Approximate values from a learned model for materials that may not exist (not calculations).

ML-r²SCAN+rVV10 with HSE06 band edges gives hexagonal CrSb(0001) on cubic KBr(100) (remark: this method failed a lab check) an n-type Schottky barrier of 1.06 eV. ML-r2SCAN gives NiPdYb (Pnma, #62) a modulus of elasticity in shear of 37.5 GPa. ML-r²SCAN+rVV10 with HSE06 band edges predicts that trigonal Hf$_{2}$N$_{2}$S(0001) with a tetragonal KAlF$_{4}$(001) overlayer has a valence band offset ΔE$_{v}$ (positive if lower in Hf$_{2}$N$_{2}$S) of -2.29 eV. ML-r²SCAN+rVV10 with HSE06 band edges predicts that a Ta(110) coating on Nb$_{2}$O$_{5}$(110) has an n-type Schottky barrier of 0.22 eV. ML-r²SCAN+rVV10 with HSE06 band edges predicts that a C substitutional on As (C$_\text{As}$) in ordered InAs$_{0.5}$P$_{0.5}$ (R3m, #160) (under the most favorable growth conditions for the defect) (remark: further charges may be stable) has a formation energy with the Fermi level at midgap of 2.41 eV. ML-r2SCAN predicts that GaHg$_{14}$Si (P4/mmm, #123) has a modulus of elasticity in shear of 4.35 GPa. ML-r2SCAN predicts that AlF$_{5}$FrK$_{2}$O (P2, #3) has a bulk modulus B of 36.8 GPa. an ML model of the study of a defect (r²SCAN+rVV10, against HSE06's band edges) gives an As substitutional on O (As$_\text{O}$) in OPb (Pbcm, #57) (remark: further charges may be stable) a formation energy of the defect with the Fermi level at mid-gap, under growth conditions that favour it of 2.08 eV. ML-r2SCAN predicts that Mn$_{8}$Pt$_{8}$Sc$_{15}$V (F$\bar{4}$3m, #216) has a modulus of elasticity in shear of 45.8 GPa. ML-r²SCAN with HSE06's shift gives amorphous yttrium zirconium titanium lutetium oxide (Zr/(Y+Zr+Ti+Lu) = 0.19, Ti/(Y+Zr+Ti+Lu) = 0.14, Lu/(Y+Zr+Ti+Lu) = 0.11) (remark: a learned potential made the glass; this method failed a lab check) a predicted E$_{Tauc}$ of 4.58 eV. ML-r2SCAN gives IrNi$_{2}$Zr$_{5}$ (101) (I4/mcm, #140) a WF of 3.55 eV. ML-r²SCAN+rVV10 gives Cs$_{3}$InSb$_{2}$ (P$\bar{1}$, #2) a ΔE$_{f}$ of -0.59 eV/atom. ML-r²SCAN+U predicts that MgNi$_{4}$Np$_{2}$O$_{11}$ (P$\bar{6}$, #174) has an effective mass (holes) of 12.5 m0. ML-r2SCAN gives Ca$_{2}$N$_{2}$Si (Cmce, #64) a Drude plasma frequency of 1.02 eV. ML-HSE06 gives the (001) surface of Ca4Sn3O10 (Cmce) (from the bulk band edges) an ionization potential (IP) of 7.34 eV. ML-r²SCAN with HSE06 band edges predicts that SnP$_{3}$ on top of F-terminated diamond(111) (remark: this method failed a lab check) has an n-type Schottky barrier of 0.99 eV.